Estimated by a model fitted to DFT

## calcium titanate (100) covered by Ti5Al2C3(0001)
ML-predicted r²SCAN+rVV10 results
remark: this method failed a lab check: work of separation
W_sep: 2.9 J/m2

## Cu3Al(100) covered by cobalt distannide (110)
ML-predicted r²SCAN+rVV10 results
W_sep: 2.1 J/m2

## KDyS2(0001) covered by Mo3Ge(111)
ML-predicted r²SCAN+rVV10 results
remark: this method failed a lab check: work of separation
W_sep: 0.5 J/m2

## Cu2ZnSiTe4(110) covered by aluminum antimonide (110)
ML-predicted r²SCAN+rVV10 results
W_sep: 0.7 J/m2

## AlB2-type yttrium disilicide (10-10) covered by lithium(111)
ML-predicted r²SCAN+rVV10 results
W_sep: 2 J/m2

## tungsten monoboride (001) covered by nickel arsenide (10-10)
ML-predicted r²SCAN+rVV10 results
W_sep: 2.2 J/m2

## strontium carbonate (001) covered by praseodymium hexaboride (111)
ML-predicted r²SCAN+rVV10 results
remark: this method failed a lab check: work of separation
W_sep: 0.8 J/m2

## nickel antimonide (10-10) covered by nickel(111)
ML-predicted r²SCAN+rVV10 results
W_sep: 2.3 J/m2

## iron platinum (101) covered by palladium monogermanide (011)
ML-predicted r²SCAN+rVV10 results
W_sep: 2.5 J/m2

## Sc3InN(110) covered by Ta6S(001)
ML-predicted r²SCAN+rVV10 results
W_sep: 3.3 J/m2

## diplatinum silicide (101) covered by TiTc(100)
ML-predicted r²SCAN+rVV10 results
W_sep: 3.6 J/m2

## actinium(100) covered by titanium monoboride (001)
ML-predicted r²SCAN+rVV10 results
W_sep: 2.3 J/m2

## Pm-3m TbHg(100) on Fm-3m Cu(110)
ML-predicted r²SCAN+rVV10 results
W_sep: 3.1 J/m2

## Pm-3m ErMg(100) on I41/amd TaBO4(110)
ML-predicted r²SCAN+rVV10 results
remark: this method failed a lab check: work of separation
W_sep: 2.5 J/m2

## rock salt-type barium oxide (001)/copper(111) interface
ML-predicted r²SCAN+rVV10 results
remark: this method failed a lab check: a work of adhesion's change between two substrates
W_sep: 0.8 J/m2

## P-3m1 Sc2C(0001) on P63/mmc Nb4AlC3(0001)
ML-predicted r²SCAN+rVV10 results
W_sep: 3.4 J/m2

## osmium(0001) covered by cobalt monosilicide (100)
ML-predicted r²SCAN+rVV10 results
W_sep: 4.3 J/m2

## silica(001) (I-42d) covered by sodium fluoride (100)
ML-predicted r²SCAN+rVV10 results
W_sep: 1.4 J/m2

## Nb3Si(110) covered by LiTl(110)
ML-predicted r²SCAN+rVV10 results
W_sep: 2.3 J/m2

## aluminum arsenide (100) covered by Y3Ge5(001)
ML-predicted r²SCAN+rVV10 results
remark: this method failed a lab check: work of separation
W_sep: 2 J/m2

## P6222 TaGe2(10-11) on I4/mmm NbGa3(112)
ML-predicted r²SCAN+rVV10 results
W_sep: 2.5 J/m2

## FeB-type titanium monoboride (210)/Pt3Sn(111) interface
ML-predicted r²SCAN+rVV10 results
remark: this method has passed no lab check, and failed one on pairs that react
W_sep: 4 J/m2

## zirconium(0001) covered by Cu6Sn5(110)
ML-predicted r²SCAN+rVV10 results
W_sep: 3 J/m2

## ZrRh3(111) covered by YZn(111)
ML-predicted r²SCAN+rVV10 results
W_sep: 3.6 J/m2

## cubic copper(I) iodide (100) covered by KSmS2(10-14)
ML-predicted r²SCAN+rVV10 results
W_sep: 0.6 J/m2

## I41md TaAs(103) on C2/m Nb2Se(100)
ML-predicted r²SCAN+rVV10 results
W_sep: 1.6 J/m2

## andalusite-type Al2SiO5(001)/rhodium(111) interface
ML-predicted r²SCAN+rVV10 results
remark: this method failed a lab check: a work of adhesion's change between two substrates
W_sep: 1.1 J/m2

## cesium azide (112) covered by dititanium oxide (10-10)
ML-predicted r²SCAN+rVV10 results
remark: this method failed a lab check: work of separation
W_sep: 1.5 J/m2

## cesium(100) covered by protactinium(110)
ML-predicted r²SCAN+rVV10 results
W_sep: 0.7 J/m2

## Pm-3m Cu3Au(100) on I4/mmm La2BiO2(101)
ML-predicted r²SCAN+rVV10 results
W_sep: 1.7 J/m2

## strontium nitride bromide (10-14) covered by ZrNi3(10-10)
ML-predicted r²SCAN+rVV10 results
remark: this method failed a lab check: work of separation
W_sep: 1.7 J/m2

## strontium tungstate (001) covered by lithium(100)
ML-predicted r²SCAN+rVV10 results
remark: this method failed a lab check: work of separation
W_sep: 0.8 J/m2